tetragonal As4Cu6Mg2Na4S13(110) surface (I-42m) by ML-r²SCAN -> ionization potential 4.8 eV
monoclinic O8PbSnTi2 (C2/c) by ML-G0W0 with spin-orbit coupling -> estimated band gap 3.3 eV
Zn4Se3S (R3m), Al on Zn's site by ML-r2SCAN with HSE06 band edges (remark: further charges may be stable) -> transition level above valence band (+1/0) 2.5 eV
Zr7V2C9 (P-31m), (0001) surface by an ML model of the study of adsorption in HSE06+D4 (starting from r2SCAN's structures) -> adsorption energy of N by HSE06+D4 -1.3 eV
cubic CeNb7(331) surface (Fm-3m) by ML-r²SCAN -> surface energy 1.9 J/m²
orthorhombic Co3Cs2S4(120) surface (Ibam), from the bulk band edges by ML-HSE -> ionization potential 5.1 eV
trigonal HfSe2(0001)/cubic SrS(100) interface by ML-r2SCAN+rVV10 (remark: this method failed a lab check) -> work of separation 0.3 J/m²
tetragonal AsNiORu (P4/nmm) by ML-r²SCAN -> plasma frequency 3.3 eV
NpO3 (I4/mcm), (102) surface by ML-r²SCAN -> surface energy 0.5 J/m²
LaAl3Ge3 (R-3) by ML-HSE -> estimated band gap 0.1 eV
Ni3Be–a-ZrO2 interface, with 2 O/nm² at the interface by ML-r²SCAN (remark: a learned potential made the glass; this method failed a lab check) -> effective work function 4.5 eV
CsSrNbSe2S2 (C2/c) by ML-HSE -> estimated band gap 2.8 eV
junction between HgxZn1−xS (x = 0.5) and GaAs1−xPx (x = 0.8125), pseudomorphic on Si(001) by ML-HSE06 + SOC (remark: this method failed a lab check) -> hole barrier from the first layer into the second -0.5 eV
hexagonal BN(0001) covered by orthorhombic Hf3AlN(021) by ML-r2SCAN+rVV10 with HSE06 band edges (remark: this method failed a lab check) -> electron barrier 2.0 eV
GeSe monolayer on a Re(0001) electrode by ML-r2SCAN+rVV10 -> unrelaxed work of separation 2.7 J/m²
Ti2In5Cu6As4P5 (P4mm) by ML-r2SCAN+rVV10 -> energy of formation -0.3 eV per atom